1. BiIn3Rh4O12 (No. 155), 300 K: ML-r2SCAN+U monoisotopic lattice thermal conductivity 6.6 W/mK
2. Bi (No. 12), Mn at infinite dilution: ML-r2SCAN+rVV10 solution energy referenced to the solute's elemental chemical potential 0.73 eV
3. Al3NiSr (No. 25): ML-r2SCAN predicted E_gap 0.00 eV
4. Ir (No. 225), Ru at infinite dilution: ML-r2SCAN solution energy referenced to the solute's elemental chemical potential -0.16 eV
5. Cu(111)/Cu(110), coincidence cell 3: ML-r2SCAN+rVV10 (remark: this method failed a lab check) ideal work of separation (W_sep) 3.34 J/m2
6. copper containing dissolved gallium at 500 kelvin: ML-r2SCAN free energy of solute segregation to grain boundaries -0.23 eV
7. CaMg2Sb2(0001)/InGaP2(112) [zincblende (110)]: ML-r2SCAN+rVV10 (remark: this method failed a lab check) ideal work of separation (W_sep) 0.79 J/m2
8. Si31.6La4.3O53.2N10.9 glass: an ML model of a learned potential dens. 2.92 g/cc
9. FeRbO2 (No. 65): ML-r2SCAN optical dielectric constant calculated with r2SCAN 3.63
10. Ta3B8Mo8Ir6 (Cc), (110) surface: ML-r2SCAN surface energy γ 2.99 J/m2
11. GaS monolayer in contact with PdTe2: ML-r2SCAN+rVV10 with HSE06 band edges (remark: this method failed a lab check) n-type Schottky barrier 1.12 eV
12. K2TlInTe4 (I-42m): ML-r2SCAN+rVV10 (remark: without LO-TO splitting) highest optical phonon frequency at Γ 179 cm^-1